Machine-learned estimates follow: all values approximate what the named method would give, and none is a calculation or measurement. Some random noise has been added.

Method: ML-r2SCAN+rVV10; property: impurity-modified work of separation; structure: the Mg (0001)/Ti-terminated Ti<sub>2</sub>AlN (0001) interface with 2.0e14 N atoms per square centimetre (remark: this method has passed no lab check, and failed one on pairs that react); value: 2.33 J/m².
The ML-r2SCAN+rVV10 separation energy per unit area (after relaxation, impurity kept on the side that minimizes the energy) for the Ag (111)/MoO<sub>2</sub> (-101) stack with a sheet density of 1.2e15 F atoms per cm² between the layers (remark: this method has passed no lab check, and failed one on pairs that react) is about 1.7 J/m².
This section concerns Na (110) in contact with baddeleyite-type ZrO<sub>2</sub> (111) across an interface containing 0.38 ML of H (remark: not checked against measurements), whose work of separation after relaxation in ML-DFT-r2SCAN is about 0.86 J/m².
Density functional theory with ML-r2SCAN+rVV10 puts the separation energy per unit area (after relaxation, impurity kept on the side that minimizes the energy) for Ir (001) on β-gallia-type Ga<sub>2</sub>O<sub>3</sub> (100) with 4.3e14 atoms/cm² of Cl trapped beneath the film (remark: this method failed a lab check: a work of adhesion's change between two substrates) at 0.3 J/m².
Property: relaxed work of separation; system: Na (110) on TiO2-terminated SrTiO<sub>3</sub> (001) with 1.1e15 atoms/cm² of H where the two meet (remark: this method failed a lab check: a work of adhesion's change between two substrates); ML-r2SCAN+rVV10 value: about 1.2 J/m².
